Estimated by a model fitted to DFT

film of hexagonal WC(10$\bar{1}$0) on hexagonal Tc(10$\bar{1}$0) / ML-r²SCAN+rVV10 / ideal work of separation (W$_{sep}$) 5.2 J/m^2
film of orthorhombic LaRh(010) on orthorhombic LaAsTe(001) / ML-r²SCAN+rVV10 (remark: this method failed a lab check: work of separation) / ideal work of separation (W$_{sep}$) 1.3 J/m^2
film of fcc Cu(111) on C40 NbGe$_{2}$(10$\bar{1}$0) / ML-r²SCAN+rVV10 / ideal work of separation (W$_{sep}$) 2.61 J/m^2
film of cubic LaSe(100) on tetragonal Ti$_{4}$O$_{5}$(100) / ML-r²SCAN+rVV10 / ideal work of separation (W$_{sep}$) 1.34 J/m^2
film of hexagonal Ru(10$\bar{1}$1) on tetragonal Ta$_{2}$Ni(110) / ML-r²SCAN+rVV10 / ideal work of separation (W$_{sep}$) 6.11 J/m^2
film of hexagonal HfB$_{2}$(10$\bar{1}$1) on cubic HoTe(100) / ML-r²SCAN+rVV10 / ideal work of separation (W$_{sep}$) 1.73 J/m^2
film of AlB2-type YSi$_{2}$(10$\bar{1}$0) on cubic PtSn$_{2}$(111) / ML-r²SCAN+rVV10 / ideal work of separation (W$_{sep}$) 1.24 J/m^2
Fm-3m Pd(111) on R3m NiS(10-11) / ML-r²SCAN+rVV10 / ideal work of separation (W$_{sep}$) 2.53 J/m^2